Estimated by a model fitted to DFT

Q: What does estimated r2SCAN+rVV10 give for Fd-3m Pd13Te3 (100)/Pm-3m ZrRu (100)?
A: The work of separation is 5.06 J/m².

Q: What does estimated r2SCAN+rVV10 give for Fm-3m TiC (100)/Pm-3m TbHg (110)?
A: The work of separation is 2.39 J/m².

Q: What does estimated r2SCAN+rVV10 give for Pm-3m TaIr3 (110)/Fd-3m Si (100) (remark: this method failed a lab check: work of separation)?
A: The work of separation is 4.87 J/m².

Task: estimate the estimated r2SCAN+rVV10 result for Pnma SrSnO3 (010)/P4/nmm LaCuOS (102).
Answer: work of separation 1.47 J/m²